Properties predicted by machine learning for materials that may not exist (not first-principles results):

We ran ML-r2SCAN+rVV10 on bilayer CoTe (remark: this method failed a lab check) and found that its work of adhesion is 0.368 J/m2. We ran ML-r2SCAN on magnesium bismuth arsenide (Mg6Bi3As) (space group #206) and found that its r2SCAN electronic dielectric constant is 10.4. We ran ML-r2SCAN on a dilute Ta impurity in tellurium (space group #229) and found that its heat of solution with respect to the pure elemental solute is -0.22 eV. We ran ML-r2SCAN on lithium lead calcium oxide (Li2PbCaO4) (space group #2) and found that its CBM effective mass is 0.50 m_0.